Estimates, from a fitted model

# ML-estimated volume per atom [Å³]; ML-estimated formation energy [eV atom⁻¹]; ML-estimated microhardness [GPa]; ML-estimated θ_D [K]
ErSi₂Ru, 16.78 -0.83 7.3 361
Er₂Ba₃B₄O₁₂, 13.40 -3.28 6.3 355
Mg₂K₂Cs₃Cl₉, 30.6 -2.33 0.59 196
HgCuC₄N₄O₄, 15.72 -0.25 2.5 204
FeInBa₂O₆, 14.04 -2.27 9 382
PbRe₅S₆O₂₄, 14.53 -1.41 4.8 272
CFe₂TbTe₂, 18.77 -0.49 4.3 227
NaH₈P₅TeVO₃, 14.52 -0.67 2.1 256